Surrogate-model predictions

As on Y's site next to interstitial F in bixbyite Y2O3 was studied in surrogate HSE06 (remark: shallow levels aren't counted), where its energy of the +1/-1 transition above the valence band top equals 2.98 eV.
Within ML-estimated r2SCAN, Ru on interstitial sites, q = +2 in ZrO2 (P21/c) (monoclinic) is found to have an activation energy for migration of 3.51 eV.
Interstitial K atoms with charge +1 in rutile SnO2 was studied in surrogate r2SCAN, where its diffusion barrier equals 0.38 eV.
The Cl_O-Hf_La complex in hexagonal La2O3 was studied in estimated HSE06, where its binding energy (positive if they attract) (Cl_O(+1) + Hf_La(+1) → Cl_O–Hf_La(+2)) equals 0.43 eV.
Within estimated r2SCAN, Ta_i in the +5 charge state in Hf0.5Zr0.5O2 in hafnia's polar orthorhombic form, with Hf and Zr in alternate (001) planes is found to have a migration enthalpy of 2.37 eV.
Within ML-predicted HSE06, a complex of an yttrium atom occupying a hafnium site and an extra, interstitial hafnium atom in ferroelectric orthorhombic HfO2 is found to have a binding energy of the pair in charge state +2 of 0.82 eV.
Within ML-estimated HSE06, Mn occupying one Al site and interstitial Be side by side in theta-Al2O3 (C2/m) (remark: shallow levels aren't counted) is found to have a E(+1/-1) − E_VBM of 5.55 eV.
Within surrogate HSE06, In at a site normally held by Ga with the W_Ga substitutional defect as its nearest neighbour in β-Ga2O3 (remark: shallow levels aren't counted) is found to have a transition level for +3/+2 relative to the VBM of 1.77 eV.